Within ML-DFT (r2SCAN), Al1 Nb1 Ni1 (No. 216) is found to have a predicted minimum direct energy gap of 0.34 eV.

Within ML-DFT (r2SCAN), As2 Fr3 Nd1 O8 (No. 6) (remark: 4f levels left out) is found to have a predicted minimum direct energy gap of 4.33 eV.

P1 Se3 W1 (No. 12) was studied in ML-hybrid DFT (HSE06), where its predicted minimum direct energy gap equals 1.21 eV.

Within ML-DFT (r2SCAN), Mo1 Na4 O5 (No. 15) is found to have a predicted minimum direct energy gap of 3.20 eV.

Within ML-DFT (r2SCAN), Al2 Bi1 Ca1 O6 (No. 146) is found to have a predicted minimum direct energy gap of 0.87 eV.

Ce2SF4 (R-3m) was studied in ML-r²SCAN+U, where its predicted minimum direct energy gap equals 1.81 eV.

Within ML-r²SCAN+rVV10, Ca8AuAs5 (I-4) is found to have a predicted minimum direct energy gap of 1.34 eV.

F7 Li1 Sn1 Sr1 (No. 1) was studied in ML-DFT (r2SCAN), where its predicted minimum direct energy gap equals 6.03 eV.